Q: What does ML-hybrid DFT (HSE06) give for Mg<sub>2</sub>MnO<sub>3</sub> in Cmc2<sub>1</sub>?
A: The energy change from FM to the most stable non-FM ordering is -53 meV per magnetic atom.

Task: estimate the ML-r2SCAN+rVV10 shifted to the HSE06 gap result for ordered Hf<sub>0.5</sub>Ti<sub>0.5</sub>S<sub>2</sub> in C2/m.
Answer: RI at 589 nm 4.01

Q: What does ML-DFT (r2SCAN) give for BaAl<sub>2</sub>Si<sub>2</sub> in Cmcm?
A: The density of states at the Fermi level is 0.152 per eV per atom.

Q: What does ML-r2SCAN+rVV10 give for K<sub>6</sub>MgZn<sub>2</sub>Br<sub>12</sub> in P-1?
A: The atomisation energy per atom is 3.00 eV per atom.

Task: estimate the ML-DFT (r2SCAN) result for HgO in F-43m.
Answer: maximum longitudinal piezoelectric coefficient e<sub>33</sub>* 0.48 C/m2

Task: estimate the ML-r2SCAN+rVV10 result for InPS<sub>2</sub> in R-3m.
Answer: v<sub>t</sub> 2.17 km/s

Q: What does ML-DFT (r2SCAN) give for Ca<sub>8</sub>MgRh<sub>2</sub> in C2/m?
A: The reflectivity (633 nm) is 60.5 %.

Q: What does ML-DFT (r2SCAN) give for Sc<sub>4</sub>PdCu<sub>2</sub>Ag in R-3m?
A: The average interband contribution to Im(ε) in the 800–2500 nm range is 18.4.

Q: What does ML-DFT (r2SCAN) give for Tl<sub>3</sub>Ca(PO<sub>4</sub>)<sub>2</sub> in P1?
A: The atomisation energy per atom is 4.86 eV per atom.

Task: estimate the ML-rev-vdW-DF2 result for Na2Ga in Imm2.
Answer: mass density 2.55 g/cm3

Q: What does ML-DFT (r2SCAN) give for ordered Ta<sub>0.0625</sub>Nb<sub>0.9375</sub> in P-1?
A: The elastic stiffness constant C<sub>33</sub> is 230 GPa.

Q: What does ML-DFT (r2SCAN) give for DyInW<sub>2</sub>O<sub>8</sub> in P-1?
A: The electron polaron binding energy is 221 meV.